# Properties predicted by machine learning for materials that may not exist

According to ML-r²SCAN, Ac2Al8Zn2Sn3 [I4mm] has a Drude plasma frequency calculated with r2SCAN of 4.5 eV.

At the ML-r²SCAN level, orthorhombic Na$_2$CaRu$_4$P$_4$ [Cmm2] shows a Drude plasma frequency of 2.5 eV.

According to ML-r²SCAN, rhombohedral Sr$_2$Ti$_3$InTe$_4$Pd$_{10}$Pt$_4$ [R-3m] has a Drude plasma frequency of 2.4 eV.

At the ML-r²SCAN level, trigonal Ge$_2$InSe$_3$ [P-3m1] shows a Drude plasma frequency calculated with r2SCAN of 3.4 eV.